Properties predicted by machine learning for known or invented materials:

We ran ML-r²SCAN on Ca<sub>3</sub>Ag<sub>8</sub>Ir (space group R3m, No. 160) and found that its plasma frequency is 3.45 eV.

We ran ML-r²SCAN on SrPt(FeO<sub>3</sub>)<sub>2</sub> (space group R-3, No. 148) (T = 300 K) and found that its isotopically pure lattice thermal conductivity is 8.2 W/(m K).

We ran ML-r²SCAN on a (101) slab of Pt<sub>3</sub>Rh<sub>2</sub> (space group C2/m, No. 12) and found that its surface energy is 1.96 J/m2.

We ran ML-r²SCAN on triclinic SrGePdAuBr6Cl6 (space group P-1, #2) and found that its shear modulus is 4.76 GPa.

We ran ML-r²SCAN on a pair of Cr_W and W_Cr antisite defects in CrW (space group Amm2, No. 38) (charge: 0) and found that its energy to exchange two nearby atoms is 0.02 eV.

When a (10-11) slab of ordered Na<sub>0.5</sub>Li<sub>0.5</sub>F (space group R-3m, No. 166) (from the bulk band edges) is calculated with ML-r²SCAN, the ionization energy is 7.79 eV.

When lithium strontium phosphate (space group P31c, No. 159) is calculated with ML-r²SCAN, the mean electron effective mass is 0.55 m_e.

We ran ML-r²SCAN on NdPmF<sub>6</sub> (space group P321, No. 150) and found that its mean electron effective mass is 6.3 m_e.

We ran ML-r2SCAN with HSE06 band edges on Er5Si3 on Si(001), with segregated S (remark: this method failed a lab check; 4f levels left out) and found that its electron barrier is 0.21 eV.

We ran ML-HSE06 on O on N's site in BN (space group P63/mmc) (remark: further charges may be stable) and found that its transition level above valence band (+1/0) is 4.59 eV.

We ran ML-r²SCAN on the In<sub>2</sub>AsP(001)/Ba interface and found that its interface energy is -2.75 J/m².

When PbSn on amorphous SiO2 is calculated with ML-r²SCAN (remark: a learned potential made the glass), the unrelaxed work of separation is 0.04 J/m².